{"compound": "AlAsSb (Sb fraction 0.75)/InGaAs (In fraction 0.75), pseudomorphic on In0.125Al0.875Sb(001)", "method": "ML-HSE06 + SOC", "remark": "this method failed a lab check", "conduction band offset of In0.75Ga0.25As with respect to AlAs0.25Sb0.75 [eV]": -1.21}
{"compound": "amorphous Si77Zr23 oxynitride with 56% N", "method": "ML-r2SCAN", "remark": "a learned potential made the glass", "zero-frequency dielectric constant": 10.3}
{"compound": "RaSi(AsO4)2", "space_group": "C2/m, No. 12", "method": "ML-r2SCAN", "mh [m_e]": 2.15}
{"compound": "NdBi2O4Br", "space_group": "P4/mmm", "method": "ML-r2SCAN", "mh [m_e]": 1.07}